Crystal & Symmetry & Case & Method & Remark & (+1/0) CTL above the VBM [eV] \\
\hline
Ga7As3O18 & P-1 & Ga vacancy & ML-r²SCAN with HSE06 band edges & further charges may be stable & 1.33 \\
O$_{3}$Se & P$\bar{4}$3m & missing O atom (VO) & ML-HSE06 hybrid DFT & further charges may be stable & 1.17 \\
BiRhS & P2$_{1}$3 & Br-on-S substitution (BrS) & ML-HSE06 hybrid DFT & further charges may be stable & 0.90 \\
Ca3WO6 & R-3 & interstitial H & ML-r²SCAN with HSE06 band edges & further charges may be stable & 3.74 \\